Calculated results with some random noise added

Q: What does approximate HSE06 give for Ge substituting for Si next to a V_Si vacancy in α-quartz SiO2 (P3221) (remark: a lower state of Ge_Si–v_Si(+1) may be missing; Ge_Si–v_Si can rearrange into a lower defect)?
A: The ε(+1/0) above the valence band maximum is 1.24 eV.

Q: What does approximate HSE06 give for a single N atom replacing O and Al at a site normally held by Hf side by side in Hf0.5Zr0.5O2 in hafnia's polar orthorhombic form, with Hf and Zr in alternate (001) planes (remark: Al_Hf–N_O(+4) has rearranged away from the named sites)?
A: The transition level above valence band (+4/+3) is 1.81 eV.